Every entry in this file is a machine-learned estimate of what the listed functional would return, not a calculated or measured result. Some random noise has been added.

For monolayer MoS2 with an added Pt atom on top of the layer sitting right next to an empty Mo lattice site, the binding energy (separated minus paired, all defects neutral) expected from ML-predicted HSE06 is about 5.0 eV.
The ML-predicted HSE06 neutral complex binding energy for the V_O defect adjacent to Sb occupying one La site in rhombohedral LaAlO3 is 0.6 eV.
Within ML-predicted HSE06, the defect-pair binding energy (all species neutral, positive for attraction) for the F-on-S substitution immediately neighbouring Au at an interstitial site in bulk 2H-WS2 comes to about 1.1 eV.
The predicted binding energy for O at an interstitial site as a nearest neighbour of the H-on-S substitution in zinc-blende ZnS (remark: all defects neutral), using ML-predicted HSE06, is 3.77 eV.
For a defect pair in β-Ga2O3 with one Mn atom in an interstitial position next to Cu occupying one Ga site, the ML-predicted HSE06 binding energy (drop in energy from two distant neutral defects to one neutral pair) is 5.1 eV.
The ML-predicted HSE06 binding energy (drop in energy from two distant neutral defects to one neutral pair) for diamond with one Se atom in place of a host C atom sitting right next to an extra vanadium atom between lattice sites is about 1.5 eV.
With ML-predicted HSE06, the binding energy (neutral pair relative to its separate neutral parts, positive if bound) for ZnS (F-43m) with an interstitial vanadium atom sitting right next to Br on the S sublattice is about 0.0 eV.
ML-predicted HSE06 defect-pair binding energy for La on the Zn sublattice and Sr on the Zn sublattice side by side in zinc-blende ZnSe (remark: all defects neutral): about 0.5 eV.
With exchange and correlation described by ML-predicted HSE06, the defect-defect binding energy for the La_Ga substitutional defect with one B atom in place of a host Ga atom as its nearest neighbour in β-Ga2O3 (remark: all defects neutral) is 0.9 eV.
Question: For the W interstitial immediately neighbouring one Ta atom in place of a host In atom in InGaZnO4, what is the binding energy (neutral pair relative to its separate neutral parts, positive if bound) in ML-predicted HSE06? Answer: about 0.08 eV.
For one P atom in place of a host As atom directly beside Sb at a site normally held by Al in zinc-blende AlAs (remark: all defects neutral), we find the ML-predicted HSE06 pairwise binding energy to be 0.33 eV.
When Br occupying one N site adjacent to the Sb_N substitutional defect in BN (F-43m) is treated with ML-predicted HSE06, the association energy (energy released on pairing, with all species neutral) is -0.05 eV.
In the ML-predicted HSE06 description of the first-neighbour pair formed by the Bi_Hf substitutional defect and an interstitial Co atom in monoclinic HfO2, the neutral-pair binding energy is 1.7 eV.
Method: ML-predicted HSE06; property: defect binding energy (pair and separate parts all uncharged, positive means bound); structure: interstitial Ag in the first coordination shell of the P-on-Zr substitution in zircon, ZrSiO4; value: 3.51 eV.
Method: ML-predicted HSE06; property: pairing energy (isolated neutral defects minus neutral pair, positive if bound); structure: a pair of adjacent defects in zircon, ZrSiO4 comprising the Ru interstitial and Zn at a site normally held by Si; value: about 6.39 eV.
